Machine-learning estimates, not calculations

We ran ML-r2SCAN+rVV10 on a film of tetragonal Ca4As2O(001) on cubic AgBr(100) and found that its ideal work of separation is 1 J m⁻².